Estimates for ideal, clean interfaces

{"compound": "film of Pt2Ge3 (100) on Pt3Te4 (0001)", "method": "ML-predicted r2SCAN+rVV10", "ideal work of separation (W_sep) [J/m²]": 1.27}
{"compound": "film of Ni (100) on PtSi (101)", "method": "ML-predicted r2SCAN+rVV10", "ideal work of separation (W_sep) [J/m²]": 3.71}